F-43m DyNiSb(100) on P21/c Ba2TiO4(10-1)
functional: ML-r²SCAN+rVV10 with HSE06 band edges
remark: 4f levels left out
valence band offset ΔE_v (positive if lower in Ba2TiO4): 4.02 eV

glassy In0.57Zn0.23Al0.2O1.39
functional: ML-r²SCAN+rVV10
remark: a learned potential made the glass
Young's modulus of elasticity: 109 GPa

tristrontium silicate (P4/mmm, #123)
functional: ML-r2SCAN
G: 55 GPa

a-Be0.6Sn0.4O1.4/GaN stack
functional: ML-r²SCAN with hybrid band edges
remark: a learned potential made the glass; this method failed a lab check
electron tunneling barrier: 0.05 eV

monolayer PdSe2 on Sb(01-12)
functional: ML-r²SCAN+rVV10 with HSE06 band edges
remark: this method failed a lab check
E_c − E_F at the interface: 0.74 eV

BaMo4O16P2 (I-42m, #121), interstitial H
functional: ML-r²SCAN with HSE06 band edges
remark: further charges may be stable
(+1/0) donor level above the valence band: 1.82 eV

Ba in the Ta matrix (T = 900 K)
functional: ML-r2SCAN
grain boundary segregation free energy: -1.66 eV

interface between La(001) and LaOBr(001) (matlockite type)
functional: ML-r²SCAN+rVV10 with HSE06 band edges
E_c − E_F at the interface: 0.58 eV

crystalline Co3NbC4 deposited on a-HfSiO4
functional: ML-r2SCAN
remark: a learned potential made the glass
work of separation with slabs frozen at the interface geometry: 0.88 J/m^2

amorphous Hf0.9Mg0.1O1.38N0.35 on 4H-SiC
functional: ML-r²SCAN with hybrid band edges
remark: a learned potential made the glass; this method failed a lab check
electron tunneling barrier: 0.39 eV

FeN8Zr7 (Fm-3m, #225)
functional: ML-r2SCAN
plasma frequency ω_p: 4.54 eV

La in the Pt matrix (T = 850 K)
functional: ML-r2SCAN
grain boundary segregation free energy: -1.36 eV